Machine-learning estimates, not calculations

wurtzite GaN (P63mc), Nb on Ga's site next to Re on Ga's site / estimated HSE06 / Eb (neutral defects, > 0 is attractive): 0.87 eV
HfO2 (Pca2_1), In-for-Hf substitution neighboring an O monovacancy / ML-HSE06 / Eb (In_Hf (q = 0) + V_O (q = +2) ⇌ (In_Hf–V_O) (q = +2), > 0 is attractive): 0.64 eV
GaP, Li-for-Ga substitution neighboring a Se-for-P substitution / ML-HSE06 / Eb (p-type limit, EF = Ev, > 0 is attractive): 0.79 eV
C (Fd-3m), vacancy of C next to interstitial K / surrogate HSE06 / Eb (neutral defects, > 0 is attractive): 7.76 eV
MgO, Ag-for-Mg substitution neighboring Li in an interstitial position / surrogate HSE06 / Eb (Ag_Mg (q = 0) + Li_i (q = +1) ⇌ (Ag_Mg–Li_i) (q = +1), > 0 is attractive): 0.19 eV
β-Ga2O3, Fe-for-Ga substitution neighboring a Hf-for-Ga substitution / estimated HSE06 / Eb (Fe_Ga (q = 0) + Hf_Ga (q = +1) ⇌ (Fe_Ga–Hf_Ga) (q = +1), > 0 is attractive): 0.06 eV
4H-SiC, Pd-for-C substitution neighboring a Sn-for-C substitution / estimated HSE06 / Eb (Pd_C (q = +1) + Sn_C (q = 0) ⇌ (Pd_C–Sn_C) (q = +1), > 0 is attractive): 0.49 eV
anatase TiO2, Mo-for-Ti substitution neighboring F in an interstitial position / ML-estimated HSE06 / Eb (Mo_Ti (q = +2) + F_i (q = -1) ⇌ (Mo_Ti–F_i) (q = +1), > 0 is attractive): 0.21 eV
monoclinic ZrO2, In-for-Zr substitution neighboring an Y-for-Zr substitution / estimated HSE06 / Eb (In_Zr (q = 0) + Y_Zr (q = 0) ⇌ (In_Zr–Y_Zr) (q = 0), > 0 is attractive): 1.16 eV
InGaZnO4 (P2/m), Cd on Ga's site next to a vacancy of Ga, an ordered alloy / ML-predicted HSE06 / Eb (Cd_Ga (q = -1) + V_Ga (q = 0) ⇌ (Cd_Ga–V_Ga) (q = -1), > 0 is attractive): 0.36 eV
α-Al2O3 (R-3c), Ca on Al's site next to S on O's site / ML-predicted HSE06 / Eb (Ca_Al (q = -1) + S_O (q = 0) ⇌ (Ca_Al–S_O) (q = -1), > 0 is attractive): 0.15 eV
zinc-blende Si0.5Ge0.5, C-for-Si substitution neighboring a Na-for-Si substitution, modeled as an ordered alloy / ML-predicted HSE06 / Eb (p-type limit, EF = Ev, > 0 is attractive): 0.59 eV
rutile GeO2 (P4_2/mnm), Sn-for-Ge substitution neighboring N in an interstitial position / ML-HSE06 / Eb (Sn_Ge (q = 0) + N_i (q = +2) ⇌ (Sn_Ge–N_i) (q = +2), > 0 is attractive): 0.01 eV
diamond-cubic Ge (Fd-3m), C on Ge's site next to Sb on Ge's site / surrogate HSE06 / Eb (C_Ge (q = 0) + Sb_Ge (q = +1) + e⁻ ⇌ (C_Ge–Sb_Ge) (q = 0), > 0 is attractive): 0.06 eV
AlN, In-for-Al substitution neighboring a Mn-for-Al substitution / ML-HSE06 / Eb (neutral defects, > 0 is attractive): 0.07 eV
ordered Hf0.5Zr0.5O2 (Pc), Sc-for-Zr substitution neighboring H in an interstitial position, modeled as an ordered alloy / ML-estimated HSE06 / Eb (Sc_Zr (q = -1) + H_i (q = +1) ⇌ (Sc_Zr–H_i) (q = 0), > 0 is attractive): 0.38 eV
AlAs, Cu-for-Al substitution neighboring a Mg-for-Al substitution / ML-HSE06 / Eb (Cu_Al (q = 0) + Mg_Al (q = -1) + h⁺ ⇌ (Cu_Al–Mg_Al) (q = 0), > 0 is attractive): 0.15 eV
GaAs, Al-for-Ga substitution neighboring a W-for-Ga substitution / ML-estimated HSE06 / Eb (Al_Ga (q = 0) + W_Ga (q = -1) ⇌ (Al_Ga–W_Ga) (q = -1), > 0 is attractive): 0.03 eV
α-quartz SiO2, F in an interstitial position neighboring Na in an interstitial position / estimated HSE06 / Eb (p-type limit, EF = Ev, > 0 is attractive): -0.63 eV